## Pb(111)–monolayer SnS interface
ML-r2SCAN+rVV10 with HSE06 band edges results
remark: this method failed a lab check
E_c − E_F at the interface: 0.77 eV

## ReO3/β-Ga2O3(001) interface
ML-r2SCAN with HSE06 band edges results
remark: this method failed a lab check
E_c − E_F at the interface: 1.60 eV

## Na7AsP2Se10 (I-43m, #217)
ML-r2SCAN+rVV10 results
estimated energy gap: 1.64 eV

## LaB6 on GaN(10-10)
ML-r2SCAN with HSE06 band edges results
remark: this method failed a lab check
E_c − E_F at the interface: 0.83 eV

## In8Ni3As4Pb3 (P4/nbm), (110) surface
ML-BEEF-vdW, on RPBE's structures results
O adsorption energy (BEEF-vdW): 0.41 eV

## copper magnesium sulfide CuMg15S16 (I4/mmm, #139), (101) surface
ML-r2SCAN+rVV10 results
E_surf: 0.87 J/m2

## YSe/Ga2AsP(001) interface
ML-r2SCAN results
interface energy E_int: -0.03 J/m2

## YAuOSe (P4/nmm)
ML-r2SCAN results
estimated energy gap: 0.77 eV